Provenance: each value below was estimated by a machine-learned model emulating the named method, and none was calculated or measured. Some random noise has been added.

Evaluating the binding energy Eb (neutral defects, positive means attraction) for lithium on a lattice site adjacent to silver on a lattice site in silicon-I with ML-predicted HSE06 gives 2.2 eV.
Applied to the (B_i + Mn_i) complex in α-germanium, ML-predicted HSE06 gives the Eb (neutral defects, positive if bound) as 2.5 eV.
Modelling a single B interstitial added to the dopant-decorated vacancy Bi2V in diamond-cubic Ge (Fd-3m) with ML-predicted HSE06, one finds that the capture energy (drop in energy on adding one neutral interstitial to the neutral cluster) is 3.7 eV.
ML-predicted HSE06 predicts the interstitial binding energy (relative to the existing neutral cluster and a distant neutral interstitial, positive if bound) for a single Sn3V defect in elemental silicon-I after capturing one Ni atom in an interstitial position to be 1.4 eV.
Evaluating the binding energy (positive if they attract) (between neutral defects) for C on Ge's site next to S on Si's site in zinc-blende SiGe (F-43m, an ordered alloy) with ML-predicted HSE06 gives 1.02 eV.
